According to ML-r2SCAN shifted to the HSE06 gap, Bi6NpO12 (R-3) has an onset of direct absorption at 10 per μm of 4.23 eV.

At the ML-r2SCAN+rVV10 shifted to the HSE06 gap level, ScNaCs2Br6 (Fm-3m, cubic) shows an onset of direct absorption at 10 per μm of 4.84 eV.

At the ML-r2SCAN shifted to the HSE06 gap level, TlNaF4 (I41/a, tetragonal) shows an onset of direct absorption at 10 per μm of 5.20 eV.

According to ML-r2SCAN shifted to the HSE06 gap, Ag6I5F (C2/m, monoclinic) has an onset of direct absorption at 10 per μm of 3.64 eV.

At the ML-r2SCAN+rVV10 shifted to the HSE06 gap level, BiSr4SbO (I4mm, tetragonal) shows an onset of direct absorption at 10 per μm of 2.45 eV.

At the ML-r2SCAN shifted to the HSE06 gap level, MgThPN (R-3m, rhombohedral) shows an onset of direct absorption at 10 per μm of 2.99 eV.

According to ML-r2SCAN shifted to the HSE06 gap, LaY7Ti6O24 (P1) has an onset of direct absorption at 10 per μm of 5.01 eV.

According to ML-r2SCAN+rVV10 shifted to the HSE06 gap, C10H10Cl2N2Ge (P-1, triclinic) has an onset of direct absorption at 10 per μm of 3.33 eV.

At the ML-r2SCAN+rVV10 shifted to the HSE06 gap level, Bi2Pb2Se5 (P-3m1, trigonal) shows an onset of direct absorption at 10 per μm of 1.86 eV.

At the ML-r2SCAN shifted to the HSE06 gap level, MgGeTe3 (C2/c, monoclinic) shows an onset of direct absorption at 10 per μm of 1.56 eV.

At the ML-r2SCAN shifted to the HSE06 gap level, LuSmS2O6F2 (P21/m, monoclinic) shows an onset of direct absorption at 10 per μm of 6.28 eV.

According to ML-r2SCAN shifted to the HSE06 gap, Zr2SiRu2PtO12 (Pmmm, orthorhombic) has an onset of direct absorption at 10 per μm of 2.14 eV.

According to ML-r2SCAN shifted to the HSE06 gap, Eu(HF2)2 (Fddd) has an onset of direct absorption at 10 per μm of 5.68 eV.

According to ML-r2SCAN+rVV10 shifted to the HSE06 gap, HfBr4 (P2/c, monoclinic) has an onset of direct absorption at 10 per μm of 4.48 eV.

According to ML-r2SCAN+U shifted to the HSE06 gap, VNa2F6 (C2/m, monoclinic) has an onset of direct absorption at 10 per μm of 5.99 eV.

According to ML-r2SCAN+rVV10 shifted to the HSE06 gap, C8H18N12U (P-1, triclinic) has an onset of direct absorption at 10 per μm of 4.40 eV.

According to ML-r2SCAN+rVV10 shifted to the HSE06 gap, ordered Mg0.125Cd0.875Te (Ia-3d, cubic) has an onset of direct absorption at 10 per μm of 2.77 eV.

According to ML-r2SCAN shifted to the HSE06 gap, KAsO3 (Pnma, orthorhombic) has an onset of direct absorption at 10 per μm of 6.44 eV.

According to ML-r2SCAN shifted to the HSE06 gap, Zr2Rh2O7 (Fd-3m, cubic) has an onset of direct absorption at 10 per μm of 3.81 eV.

At the ML-r2SCAN shifted to the HSE06 gap level, TaLaN3 (Cm, monoclinic) shows an onset of direct absorption at 10 per μm of 2.85 eV.

At the ML-r2SCAN+U shifted to the HSE06 gap level, Mo2Li5F13 (C2/m, monoclinic) shows an onset of direct absorption at 10 per μm of 5.94 eV.

At the ML-r2SCAN+rVV10 shifted to the HSE06 gap level, ordered NaAg4Br2.5Cl2.5 (R3, rhombohedral) shows an onset of direct absorption at 10 per μm of 4.11 eV.

According to ML-r2SCAN shifted to the HSE06 gap, Al5Se2S6 (C2/m) has an onset of direct absorption at 10 per μm of 2.46 eV.

According to ML-r2SCAN+rVV10 shifted to the HSE06 gap, O9H12N4S (P-1) has an onset of direct absorption at 10 per μm of 6.24 eV.

According to ML-r2SCAN shifted to the HSE06 gap, VZnO3F (P21/m, monoclinic) has an onset of direct absorption at 10 per μm of 4.17 eV.

At the ML-r2SCAN shifted to the HSE06 gap level, PdK2S8O26 (R3, rhombohedral) shows an onset of direct absorption at 10 per μm of 4.58 eV.

According to ML-r2SCAN+rVV10 shifted to the HSE06 gap, ordered ZnSbI5.25Cl1.75 (P-1, triclinic) has an onset of direct absorption at 10 per μm of 2.31 eV.

At the ML-r2SCAN shifted to the HSE06 gap level, CuDyMgS3 (Pnma, orthorhombic) shows an onset of direct absorption at 10 per μm of 3.49 eV.

According to ML-r2SCAN shifted to the HSE06 gap, LaHO (F-43m, cubic) has an onset of direct absorption at 10 per μm of 5.06 eV.

At the ML-r2SCAN+U shifted to the HSE06 gap level, CoPb2TeO6 (P-1, triclinic) shows an onset of direct absorption at 10 per μm of 4.22 eV.

At the ML-r2SCAN shifted to the HSE06 gap level, Al5As3S3 (Pmm2, orthorhombic) shows an onset of direct absorption at 10 per μm of 4.02 eV.

According to ML-r2SCAN shifted to the HSE06 gap, Tl9Am3Rb4B6Sb8O34 (P-1, triclinic) has an onset of direct absorption at 10 per μm of 3.71 eV.